## Ni19FeO20 (space group C2/c), neutral O vacancy, O-rich
ML-DFT (r2SCAN) results
formation energy: 3.87 eV

## NiWP6 (space group C2/m, #12), neutral V_{W}, under tungsten-rich conditions
ML-DFT (r2SCAN) results
formation energy: 2.83 eV

## Ru2Fe2Ga3Nb (space group I4/mcm, #140), neutral V_{Ga}, under gallium-rich conditions
ML-DFT (r2SCAN) results
formation energy: 1.83 eV

## Hf2Ir2La (space group P4/mmm, #123), neutral V_{La}, under lanthanum-rich conditions
ML-DFT (r2SCAN) results
formation energy: 3.11 eV